Estimated by a model fitted to DFT

Task: estimate the estimated r²SCAN+rVV10 result for BaMg₂As₂(0001) [P3̄m1] covered by Sr₂Nb₂O₇(010) [Cmc2₁].
Answer: work of separation (WoS) 0.99 J/m^2